* orthorhombic PbBe2Si2O7 in Pmn21, calculated at 300 K: ML-DFT-r2SCAN kL (no isotope scattering) 3.7 W/(m·K)
* orthorhombic Cu3TaTe2S2 in Cmm2, calculated at 300 K: ML-r2SCAN+rVV10 kL (no isotope scattering) 5.3 W/(m·K)
* triclinic Na2MgCrF7 in P1, calculated at 300 K: ML-r2SCAN+U kL (no isotope scattering) 1.86 W/(m·K)
* monoclinic CsAgSiF6 in P21/c, calculated at 300 K: ML-DFT-r2SCAN kL (no isotope scattering) 0.58 W/(m·K)